# ML estimates for possibly hypothetical materials (not first-principles results)

Within ML-DFT (r2SCAN), a (120) slab of Ga2SiO5 (Pnnm) is found to have a surface energy of 0.95 J/m2. Ca2(PO4)Cl (Pbcm) was studied in ML-DFT (PBEsol), where its bulk modulus equals 72 GPa. Sn2Ca2SrSe2O11 (P-1) was studied in ML-hybrid DFT (HSE06), where its electronic permittivity equals 3.50. Within ML-DFT (r2SCAN), Sn4FeIr3Mg2 (P-4m2) is found to have a bulk modulus of 115 GPa.